the Y2O3(10-11) surface (R-3c) (from the bulk band edges) was studied in ML-DFT-HSE06, where its electron affinity equals 0.22 eV.
Within ML-r2SCAN+rVV10, the Bi3LaSe6(001) surface (P2_1/m) (from the bulk band edges) is found to have an electron affinity of 4.14 eV.
Within ML-DFT-HSE06, the Ba3Ta2Se8(0001) surface (R-3m) (from the bulk band edges) is found to have an electron affinity of 2.18 eV.
the CoTaO4(112) surface (P-4c2) (from the bulk band edges) was studied in ML-DFT-r2SCAN, where its electron affinity equals 5.80 eV.
Within ML-r2SCAN+U, the Cr9O10(1-10) surface (P-1) (from the bulk band edges) is found to have an electron affinity of 3.03 eV.
the Sr3In4O9(02-27) surface (R32) (from the bulk band edges) was studied in ML-DFT-r2SCAN, where its electron affinity equals 2.97 eV.
Within ML-DFT-r2SCAN, the (101) surface of CuGaS2 (I-42d) (from the bulk band edges) is found to have an electron affinity of 4.00 eV.
Within ML-DFT-r2SCAN, the GaAlGeO5(120) surface (Pnnm) (from the bulk band edges) is found to have an electron affinity of 4.46 eV.
the BiScSe3(001) surface (Pnma) (from the bulk band edges) was studied in ML-r2SCAN+rVV10, where its electron affinity equals 4.35 eV.
the columbite CuNb2O6(010) surface (from the bulk band edges) was studied in ML-r2SCAN+U, where its electron affinity equals 5.52 eV.
The (101) surface of Y2Be2SiO7 (P-421m) (from the bulk band edges) was studied in ML-DFT-r2SCAN, where its electron affinity equals 1.36 eV.
the Sr3BiP(10-10) surface (P6_3/mmc) (from the bulk band edges) was studied in ML-r2SCAN+rVV10, where its electron affinity equals 2.49 eV.